Surrogate-model predictions

estimated DFT-HSE06 run on hexagonal gallium nitride, Hf_Ga-C_Ga finished: binding energy (isolated defects minus complex) for Fermi energy at the valence band edge = -0.12 eV
estimated DFT-HSE06 run on β-gallium oxide in C2/m, diffusion of interstitial phosphorus, -1 charge state finished: migration barrier = 0.96 eV
ML-DFT-HSE06 run on zinc-blende aluminum arsenide, Sn_Al-I_As finished: binding energy (isolated defects minus complex) for (I_As–Sn_Al)⁰ from I_As⁰ + Sn_Al⁺¹ + e⁻ = 0.38 eV
ML-DFT-r2SCAN run on rhombohedral lithium tantalate in R3c, diffusion of interstitial cobalt, +2 charge state finished: migration barrier = 1.43 eV
ML-DFT-HSE06 run on argutite (germanium dioxide), F_i-Nb_Ge finished: binding energy (isolated defects minus complex) for Fermi energy at mid-gap = 0.88 eV
ML-estimated DFT-HSE06 run on CuAu-I ordered GaInAs2 in P-4m2, Re_Ga-Ca_In, an ordered alloy finished: binding energy (isolated defects minus complex) for (Ca_In–Re_Ga)⁰ from Ca_In⁻¹ + Re_Ga⁺¹ = 0.31 eV
ML-predicted DFT-HSE06 run on rutile tin dioxide in P42/mnm, vanadium in an interstitial position paired with gallium substituting for tin finished: binding energy (isolated defects minus complex) for (Ga_Sn–vanadium_i)⁰ from Ga_Sn⁻¹ + vanadium_i⁺¹ = 1.11 eV
estimated DFT-HSE06 run on monoclinic IGZO (InGaZnO4) in P2/m, Be_i-Sc_In, an ordered alloy finished: binding energy (isolated defects minus complex) for (Sc_In–Be_i)⁺² from Sc_In⁰ + Be_i⁺² = 0.19 eV
estimated DFT-HSE06 run on rutile TiO2 in P42/mnm, vacancy of Ti next to interstitial K finished: binding energy (isolated defects minus complex) for (V_Ti–K_i)⁻² from V_Ti⁻³ + K_i⁺¹ = 0.98 eV
surrogate DFT-HSE06 run on monoclinic hafnium oxide, O_i-P_Hf finished: binding energy (isolated defects minus complex) for Fermi energy at the conduction band edge = -0.51 eV
ML-DFT-HSE06 run on zinc-blende ZnSe in F-43m, P on Zn's site next to Sn on Zn's site finished: binding energy (isolated defects minus complex) for neutral pair from neutral constituents = 0.57 eV
ML-predicted DFT-HSE06 run on tungstenite (tungsten disulfide) in P63/mmc, Li_i-Cl_S finished: binding energy (isolated defects minus complex) for (Cl_S–Li_i)⁺¹ from Cl_S⁰ + Li_i⁺¹ = -0.06 eV